# ML estimates

With ML-r2SCAN+rVV10, we obtain for CuZn(110) on BaF2(110) (fluorite structure) (remark: this method failed a lab check) an interfacial work of separation of 0.39 J m⁻².

With ML-r2SCAN, we obtain for the (1 1 2) face of strontium stannate in Pnma, #62 a surface energy γ of 1.43 J m⁻².

With ML-r2SCAN+rVV10 with HSE06 band edges, we obtain for a Zn (0001)/BaO-ended cubic perovskite-structured BaZrO3 (001) stack an n-SBH of 1.56 eV.

Calculations on KHf2Ni10Te11 in P-6m2, #187 with ML-r2SCAN yield a predicted energy gap of 0.00 eV.

Calculations on the 1L Bi2Se3/Td-MoTe2 interface with ML-r2SCAN+rVV10 yield a work per unit area to rigidly separate the interface of 0.26 J m⁻².

With ML-r2SCAN, we obtain for the (011) surface of Zn2ZrAlN in Cmcm a surface energy γ of 1.28 J m⁻².

With ML-r2SCAN, we obtain for the interface between crystalline Hf3ZrN4 and a-ZrO2 (remark: a learned potential made the glass; this method failed a lab check) a Φ_m,eff of 3.46 eV.

With ML-r2SCAN, we obtain for a Rh2Ge/Si (100) Schottky contact, with La segregation a specific interface energy γ_i of -0.83 J m⁻².